Neural-network predictions (not calculations).

Formula; Theory; Remark; Gate threshold voltage shift [V]
amorphous SiO2–HfO2 dielectric stack incorporating a layer of La–Eu–O with cation fractions of 75% La and 25% Eu; ML-r2SCAN; "a learned potential made the glass; this method failed a lab check; the HfO2 is largely crystalline"; -0.597
amorphous SiO2–HfO2 dielectric stack incorporating an interlayer of ytterbium oxide; ML-r2SCAN; "a learned potential made the glass; this method failed a lab check; the HfO2 is largely crystalline"; -0.253
amorphous SiO2/HfO2 with an oxide layer of 75% Ti and 25% Sm; ML-r2SCAN; "a learned potential made the glass; this method failed a lab check; the HfO2 is largely crystalline"; -0.159
amorphous SiO2–HfO2 dielectric stack whose tin oxide interlayer contains 3.6×10¹⁴ cations per square centimetre; ML-r2SCAN; "a learned potential made the glass; this method failed a lab check; the HfO2 is largely crystalline"; -0.016
amorphous SiO2–HfO2 dielectric stack incorporating a layer of Al–Po–O with cation fractions of 75% Al and 25% Po; ML-r2SCAN; "a learned potential made the glass; this method failed a lab check; the HfO2 is largely crystalline"; -0.397
amorphous SiO2–HfO2 dielectric stack incorporating a layer of In–Al–O with cation fractions of 75% In and 25% Al; ML-r2SCAN; "a learned potential made the glass; this method failed a lab check; the HfO2 is largely crystalline"; -0.096
amorphous SiO2/HfO2 with an oxide layer of 75% Gd and 25% Ga; ML-r2SCAN; "a learned potential made the glass; this method failed a lab check; the HfO2 is largely crystalline"; -0.345
amorphous SiO2–HfO2 dielectric stack incorporating a layer of Th–Be–O with cation fractions of 75% Th and 25% Be; ML-r2SCAN; "a learned potential made the glass; this method failed a lab check; the HfO2 is largely crystalline"; -0.318
amorphous SiO2–HfO2 dielectric stack incorporating a layer of Sr–Na–O with cation fractions of 75% Sr and 25% Na; ML-r2SCAN; "a learned potential made the glass; this method failed a lab check; the HfO2 is largely crystalline"; -1.323
amorphous SiO2–HfO2 dielectric stack incorporating a layer of Sn–Bi–O with cation fractions of 75% Sn and 25% Bi; ML-r2SCAN; "a learned potential made the glass; this method failed a lab check; the HfO2 is largely crystalline"; -0.212
amorphous SiO2–HfO2 dielectric stack incorporating a layer of W–Hg–O with cation fractions of 75% W and 25% Hg; ML-r2SCAN; "a learned potential made the glass; this method failed a lab check; the HfO2 is largely crystalline"; -0.538
amorphous SiO2–HfO2 dielectric stack incorporating a layer of B–Gd–O with cation fractions of 75% B and 25% Gd; ML-r2SCAN; "a learned potential made the glass; this method failed a lab check; the HfO2 is largely crystalline"; -0.263
amorphous SiO2–HfO2 dielectric stack incorporating a layer of Ca–Ba–O with cation fractions of 75% Ca and 25% Ba; ML-r2SCAN; "a learned potential made the glass; this method failed a lab check; the HfO2 is largely crystalline"; -1.045
amorphous SiO2–HfO2 dielectric stack whose Nd–Sr–O interlayer contains 10.9×10¹⁴ cations per square centimetre (50% Nd and 50% Sr); ML-r2SCAN; "a learned potential made the glass; this method failed a lab check; the HfO2 is largely crystalline"; -0.931
amorphous SiO2–HfO2 dielectric stack incorporating a layer of Gd–Pr–O with cation fractions of 75% Gd and 25% Pr; ML-r2SCAN; "a learned potential made the glass; this method failed a lab check; the HfO2 is largely crystalline"; -0.496
amorphous SiO2–HfO2 dielectric stack incorporating a layer of Ce–V–O with cation fractions of 50% Ce and 50% V; ML-r2SCAN; "a learned potential made the glass; this method failed a lab check; the HfO2 is largely crystalline"; -0.439